Machine-learning estimates for known or invented materials (not calculations)

According to ML-DFT-r2SCAN, a BCu2Mg8Pt2Rh4(001) slab (No. 8) has a work function φ of 3.8 eV. According to ML-DFT-r2SCAN, a BaBe3GaLa(102) slab (No. 111) has a work function φ of 2.7 eV. At the ML-DFT-r2SCAN level, the (131) surface of Cr6GeS5 (C2/m) shows a work function φ of 4.2 eV. According to ML-DFT-r2SCAN, a Ge3Y5(11-20) slab (No. 193) has a work function φ of 3.5 eV.